Surrogate-model predictions for known or invented materials:

crystal; space group; theory; predicted energy band gap [eV]
HgTcBr4; No. 2; ML-HSE; 1.88
KCo(HCO2)3; No. 82; ML-HSE; 4.92
Ge2Te3; No. 148; ML-HSE; 1.41
ordered CrCuP2Se1.5S4.5; No. 4; ML-HSE; 2.16
Hf2Zr4Al3Bi3Pd6; No. 2; ML-HSE; 0.07
PaP2O6F2; No. 164; ML-HSE; 3.47
In2Se5; No. 9; ML-QSGW; 2.45
Ac2Si2S7; No. 7; ML-HSE; 3.76
CsRb5BaSi8O20; No. 7; ML-HSE; 5.93
MgH2Te2O8; No. 14; ML-evGW0; 5.28
Rb3In(IO3)6; No. 2; ML-HSE; 4.58
Sr2GeO4; I4/mmm; ML-GW (G0W0 from r²SCAN); 5.41
KRe2O4F7; No. 13; ML-HSE; 4.97
MnCdFe2BiBO8; No. 2; ML-HSE; 2.46
CaLa2ZrSe6; No. 20; ML-G0W0 from HSE06 with spin-orbit coupling; 1.76
PdGa15O17F15; No. 1; ML-HSE; 2.84
CoZn3; P63/mmc; ML-HSE; 0.00
GeSe; No. 156; ML-HSE; 0.69
LiBaLaTe3; Cmcm; ML-HSE; 1.77
Ag2TaXeF11; No. 1; ML-HSE; 2.06
Ba3CaCoWF13; No. 5; ML-HSE; 2.53
TlK2PdF5; Cm; ML-HSE; 3.34
Na3Sr3AlP4; No. 186; an ML model of an optimally tuned hybrid with spin-orbit coupling; 2.11
Na2Al2Se3; No. 12; ML-HSE; 2.49
Sn2ScVSe6; No. 146; ML-HSE; 0.08
Rb3TaSe4; No. 62; ML-HSE; 3.16
SrCoNpO5; C2/c; ML-HSE; 2.58
Mg2Ti2NbVO12; No. 2; ML-HSE; 3.28
(TaH4)4Rh(TaO3)Cl6; No. 155; ML-HSE; 2.69
Tl2NaBr2; No. 63; ML-HSE; 0.87
Cs2NaAlBr6; No. 164; ML-HSE; 4.53
Pu3Ta2Cr2Te11; No. 131; ML-HSE; 0.00